Surrogate-model predictions.

Crystal, Space group, Theory, Remark, Estimated onset above band gap [eV]
Sr4BiI5, C2/m, ML-r2SCAN+rVV10 shifted to the HSE06 gap, -, 0.069
Ag2HgSiTeSe3, Cm, ML-r2SCAN+rVV10 shifted to the HSE06 gap, -, 0.194
monoclinic C3H8N4O2Se, P21/c, ML-r2SCAN+rVV10 shifted to the HSE06 gap, -, 0.059
C13H10BrN3O, P-1, ML-r2SCAN+rVV10 shifted to the HSE06 gap, -, 0.060
orthorhombic Ce3Bi6SeS2O12, Fdd2, ML-r2SCAN+rVV10 shifted to the HSE06 gap, -, 0.130
rhombohedral Na2MnMgCl6, R3, ML-r2SCAN+U+rVV10 shifted to the HSE06 gap, -, 0.149
monoclinic KCO2N5, C2/c, ML-r2SCAN shifted to the HSE06 gap, -, 0.032
hexagonal AgLaO2, P63/mmc, ML-r2SCAN shifted to the HSE06 gap, -, 0.302
tetragonal LuInWO6, P42nm, ML-r2SCAN shifted to the HSE06 gap, -, 0.498
triclinic Cs2CdPb3S8, P-1, ML-r2SCAN+rVV10 shifted to the HSE06 gap, -, 0.179
monoclinic Ca5Cu4Ge3Te6Se6, Cm, ML-r2SCAN+rVV10 shifted to the HSE06 gap, -, 0.193
monoclinic Cs4Li3Tl3SeBr14, P21/c, ML-r2SCAN+rVV10 shifted to the HSE06 gap, -, 0.139
AlPrP2O8, I-4m2, ML-r2SCAN shifted to the HSE06 gap, 4f levels left out, 0.390
Cs5Na5Tl3Rh2F25, Cm, ML-r2SCAN shifted to the HSE06 gap, -, 0.368
monoclinic Cu10Ti2Sb4Se13, P21/c, ML-r2SCAN shifted to the HSE06 gap, -, 0.175
Cu2Th3S7, P1, ML-r2SCAN+rVV10 shifted to the HSE06 gap, -, 0.357
monoclinic RaSr4Te5, C2/m, ML-r2SCAN shifted to the HSE06 gap with spin–orbit coupling, -, 0.630
triclinic AcSmMgZrTe6, P-1, ML-r2SCAN+rVV10 shifted to the HSE06 gap, 4f levels left out, 0.376
Rb2ThVAg2S5, P2/c, ML-r2SCAN+rVV10 shifted to the HSE06 gap, -, 0.145
triclinic As2S7, P-1, ML-r2SCAN+rVV10 shifted to the HSE06 gap, -, 0.177
monoclinic Bi2ZnMnO6, C2/m, ML-r2SCAN+U shifted to the HSE06 gap, -, 0.394
Ca10V6O25, P-3, ML-r2SCAN shifted to the HSE06 gap, -, 0.048
CaTi4ZnNi2O12, C2/c, ML-r2SCAN shifted to the HSE06 gap, -, 0.136
orthorhombic Y3GaO6, Cmc21, ML-r2SCAN shifted to the HSE06 gap, -, 0.219
Cu3Ge4O10(OH)2, P-1, ML-r2SCAN+U shifted to the HSE06 gap, -, 0.145
Fe6SnAs6P4O36, P-1, ML-r2SCAN+U shifted to the HSE06 gap, -, 0.164
TbCu2BiO5, P-1, ML-r2SCAN shifted to the HSE06 gap, 4f levels left out, 0.126
SrBiS2F, P4/nmm, ML-r2SCAN+rVV10 shifted to the HSE06 gap, -, 0.000
monoclinic Cs3GaAs2, P21/c, ML-r2SCAN+rVV10 shifted to the HSE06 gap, -, 0.250
monoclinic Cs2In2Te7, C2/c, ML-r2SCAN shifted to the HSE06 gap, -, 0.126
cubic CoScTe, F-43m, ML-r2SCAN+rVV10 shifted to the HSE06 gap, -, 0.453
triclinic Cu3Mo2O9, P-1, ML-r2SCAN shifted to the HSE06 gap, -, 0.052